Surrogate-model predictions for known or invented materials (not first-principles results)

| Formula | Symmetry | Theory | Strongest infrared line's intensity [km/mol] |
|---|---|---|---|
| radium cobalt uranium oxide Ra2CoUO6 | P4/mmm | ML-r2SCAN+U and HSE06 | 4045 |
| WSiO4 | C2/m | ML-DFT-r2SCAN | 1642 |